At the ML-HSE06 + SOC level, the InGaAs (6.25% In)/ZnSTe (37.5% Te) heterojunction grown on Zn₀.₆₂₅Cd₀.₃₇₅Se(001) (remark: this method failed a lab check) shows an electron barrier from the first layer into the second of 0.5 eV.
At the ML-HSE06 + SOC level, the InGaP (68.75% In)/In₀.₃₁₂₅Al₀.₆₈₇₅As₀.₅P₀.₅ heterojunction grown on InP(001) (remark: this method failed a lab check) shows an electron barrier from the first layer into the second of 0.3 eV.
According to ML-HSE06 + SOC, the InAlP (37.5% In)/In₀.₀₆₂₅Al₀.₀₆₂₅Ga₀.₈₇₅As heterojunction grown on ZnSe₀.₇₅Te₀.₂₅(110) (remark: this method failed a lab check) has an electron barrier from the first layer into the second of -0.3 eV.
At the ML-HSE06 + SOC level, the InGaAs (68.75% In)/In₀.₄₃₇₅Al₀.₁₈₇₅Ga₀.₃₇₅P heterojunction grown on InP(001) (remark: this method failed a lab check) shows an electron barrier from the first layer into the second of 0.8 eV.
At the ML-HSE06 + SOC level, the In₀.₂₅Ga₀.₇₅As₀.₆₈₇₅Sb₀.₃₁₂₅/HgZnSe (25% Hg) heterojunction grown on In₀.₁₈₇₅Al₀.₈₁₂₅As(110) (remark: this method failed a lab check) shows an electron barrier from the first layer into the second of -0.3 eV.
According to ML-HSE06 + SOC, the GaN/In₀.₀₆₂₅Al₀.₂₅Ga₀.₆₈₇₅N heterojunction grown on In₀.₁₂₅Ga₀.₈₇₅N(0001) (remark: this method failed a lab check) has an electron barrier from the first layer into the second of 0.1 eV.
According to ML-HSE06 + SOC, the GaAs/CdSe heterojunction grown on InAs(001) (remark: this method failed a lab check) has an electron barrier from the first layer into the second of 0.0 eV.
At the ML-HSE06 + SOC level, the InAsP (87.5% P)/In₀.₅Al₀.₃₁₂₅Ga₀.₁₈₇₅As heterojunction grown on InP(110) (remark: this method failed a lab check) shows an electron barrier from the first layer into the second of 0.0 eV.
At the ML-HSE06 + SOC level, the AlGaN (37.5% Al)/In₀.₃₁₂₅Al₀.₁₈₇₅Ga₀.₅N heterojunction grown on AlN(0001) (remark: this method failed a lab check) shows an electron barrier from the first layer into the second of -1.1 eV.
At the ML-HSE06 + SOC level, Si0.59375Ge0.40625/Si0.9375Sn0.0625 on Si(001) (remark: this method failed a lab check) shows an electron barrier from the first layer into the second of -0.2 eV.
According to ML-HSE06 + SOC, the InAs/In₀.₄₃₇₅Ga₀.₅₆₂₅As₀.₀₆₂₅Sb₀.₉₃₇₅ heterojunction grown on GaSb(001) (remark: this method failed a lab check) has an electron barrier from the first layer into the second of 0.7 eV.
According to ML-HSE06 + SOC, the ZnMgS (93.75% Zn)/In₀.₁₂₅Al₀.₆₈₇₅Ga₀.₁₈₇₅P heterojunction grown on GaAs(001) (remark: this method failed a lab check) has an electron barrier from the first layer into the second of -0.2 eV.
At the ML-HSE06 + SOC level, the GaAsSb (50% Sb)/InGaP (87.5% In) heterojunction grown on In₀.₂₅Ga₀.₇₅P(001) (remark: this method failed a lab check) shows an electron barrier from the first layer into the second of -0.2 eV.
According to ML-HSE06 + SOC, the GaAsSb (6.25% Sb)/GaAsP (25% P) heterojunction grown on AlAs(001) (remark: this method failed a lab check) has an electron barrier from the first layer into the second of 0.2 eV.
According to ML-HSE06 + SOC, the Al₀.₇₅Ga₀.₂₅As₀.₉₃₇₅P₀.₀₆₂₅/InAlAs (18.75% In) heterojunction grown on GaAs(001) (remark: this method failed a lab check) has an electron barrier from the first layer into the second of -0.1 eV.
According to ML-HSE06 + SOC, the Al₀.₀₆₂₅Ga₀.₉₃₇₅As₀.₅₆₂₅Sb₀.₄₃₇₅/AlSb heterojunction grown on GaSb(001) (remark: this method failed a lab check) has an electron barrier from the first layer into the second of 0.9 eV.